Estimates only: a machine-learned model predicted what each named method would give, and no value below is a calculation or measurement. Some random noise has been added.

Result for rutile TiO2 containing interstitial Pd and W at an interstitial site as nearest neighbours (remark: all defects neutral), ML-predicted HSE06 level, pairwise binding energy: 0.16 eV.
For reference, the ML-predicted HSE06 binding energy (cost of moving the two defects far apart, all species neutral) for a complex of La on the Al sublattice and Co on the Al sublattice at nearest-neighbour separation in θ-Al2O3 is 0.5 eV.
The ML-predicted HSE06 functional places the binding energy (drop in energy from two distant neutral defects to one neutral pair) for a complex of a single Ni interstitial and the Li interstitial at nearest-neighbour separation in rutile SnO2 at 0.8 eV.
What does ML-predicted HSE06 give for the association energy (energy released on pairing, with all species neutral) of a defect pair in AlAs with an interstitial N atom next to Ti at an interstitial site? 2.7 eV.
Going by ML-predicted HSE06, the pair dissociation energy (energy needed to split the neutral pair into isolated neutral defects) for the first-neighbour pair formed by the Pd-on-B substitution and a vacant B site in bulk hexagonal BN should be 3.9 eV.
The ML-predicted HSE06 value of the complex binding energy (sum of the two neutral formation energies minus that of the neutral pair) for a single W adatom with an extra Al atom on the monolayer as its nearest neighbour in monolayer MoS2 is 0.3 eV.
Note on the nearest-neighbour pair of a single Ba atom replacing Sn and a single P atom replacing O in SnO2 (P42/mnm): pair binding energy (neutral charge states, negative if unbound) with ML-predicted HSE06 is 4.0 eV.
At the ML-predicted HSE06 level, the pair binding strength (energy by which the neutral pair lies below its separate neutral constituents) for interstitial Pd as a nearest neighbour of the Zr_Zn substitutional defect in zinc-blende ZnS is 1.7 eV.
[ML-predicted HSE06] The neutral-pair binding energy for the nearest-neighbour configuration of Se at a site normally held by O and C on the N sublattice in orthorhombic Si2N2O is 0.50 eV.
Question: For a defect pair in zinc-blende InP with Te on the P sublattice next to a single Fe interstitial, what is the neutral-pair binding energy in ML-predicted HSE06? Answer: about 0.76 eV.
Checked the ML-predicted HSE06 association energy (energy released on pairing, with all species neutral) for the Ti adatom paired with an extra C atom on the monolayer at nearest-neighbour distance in monolayer MoS2 and got 1.3 eV.
Applied to the first-neighbour pair formed by one Zr atom in place of a host C atom and interstitial Ag in diamond, ML-predicted HSE06 gives the binding energy (energy released when two neutral defects form a neutral pair) as about 2.00 eV.
Using ML-predicted HSE06, we find that the binding energy (neutral pair relative to its separate neutral parts, positive if bound) for vanadium substituting for Al and substitutional La on the Al site in adjacent positions in the Al2O3 (R-3c) lattice is 0.9 eV.
With ML-predicted HSE06, the neutral-pair binding energy (positive when the pair is more stable than its separate neutral parts) for GaP with interstitial Co sitting right next to an interstitial C atom is 2.4 eV.
The short answer is that the ML-predicted HSE06 neutral-state binding energy for P substituting for O next to an interstitial Co atom in crystalline InGaZnO4, with Ga and Zn ordered in rows is 1.9 eV.
The ML-predicted HSE06 number for the pairing energy (isolated neutral defects minus neutral pair, positive if bound) of Mg on the Ga sublattice next to a vacancy left by a missing P atom in zinc-blende GaP is 2.96 eV.
The complex binding energy (sum of the two neutral formation energies minus that of the neutral pair) obtained with ML-predicted HSE06 for Au on the Si sublattice immediately neighbouring a vacancy left by a missing Si atom in ZrSiO4 is about 1.7 eV.
We report the ML-predicted HSE06 defect-pair binding energy (all species neutral, positive for attraction) for the nearest-neighbour pair of Ti at a site normally held by Si and Re at a site normally held by Si in SiC (F-43m) as 0.5 eV.
